Neural-network predictions for real and hypothetical materials.

Calculations on Cs3Ga6H12S4Br (space group P63mc) with ML-r²SCAN (remark: without LO-TO splitting) yield a maximum zone-center phonon frequency (no LO-TO splitting) of 2092 1/cm.
Calculations on SiPd2 (space group Immm) with ML-r²SCAN (remark: without LO-TO splitting) yield a maximum zone-center phonon frequency (no LO-TO splitting) of 343 1/cm.
With ML-r²SCAN, we obtain for Cs2Sb3 (space group I4/mmm) (remark: without LO-TO splitting) a maximum zone-center phonon frequency (no LO-TO splitting) of 186 1/cm.
With ML-r2SCAN+rVV10, we obtain for CH5FO4PSc (space group P212121) (remark: without LO-TO splitting) a maximum zone-center phonon frequency (no LO-TO splitting) of 3549 1/cm.
Calculations on Mg7PbCaSi7F48 (space group R3) with ML-r²SCAN (remark: without LO-TO splitting) yield a maximum zone-center phonon frequency (no LO-TO splitting) of 826 1/cm.
Calculations on Na2SrGa4Si4O16 (space group Iba2) with ML-r²SCAN (remark: without LO-TO splitting) yield a maximum zone-center phonon frequency (no LO-TO splitting) of 1093 1/cm.
With ML-r2SCAN+rVV10, we obtain for TiOS (space group I4/mmm) (remark: without LO-TO splitting) a maximum zone-center phonon frequency (no LO-TO splitting) of 620 1/cm.
Calculations on CdTlCsBr4 (space group P21/m) with ML-r2SCAN+rVV10 (remark: without LO-TO splitting) yield a maximum zone-center phonon frequency (no LO-TO splitting) of 199 1/cm.
Calculations on TiRa3Sr3S8 (space group P-1) with ML-r2SCAN+rVV10 (remark: without LO-TO splitting) yield a maximum zone-center phonon frequency (no LO-TO splitting) of 346 1/cm.
With ML-r²SCAN, we obtain for ScK4Sb3Se8 (space group R-3m) (remark: without LO-TO splitting) a maximum zone-center phonon frequency (no LO-TO splitting) of 220 1/cm.
Calculations on Zn2CaN2 (space group P-3m1) with ML-r²SCAN (remark: without LO-TO splitting) yield a maximum zone-center phonon frequency (no LO-TO splitting) of 463 1/cm.
With ML-r2SCAN+U, we obtain for NiAgF7 (space group Imma) (remark: without LO-TO splitting) a maximum zone-center phonon frequency (no LO-TO splitting) of 701 1/cm.